## Pd$_3$VTe$_4$ (01$\bar{1}$8) [#160]
ML-DFT (r2SCAN) results
surface energy: 0.3 J/m^2

## Sn$_{0.62}$La$_{0.09}$As$_{0.29}$ glass
ML-r2SCAN with HSE06's shift results
remark: a learned potential made the glass; this method failed a lab check
estimated optical gap E$_{opt}$ from Tauc extrapolation: 0.5 eV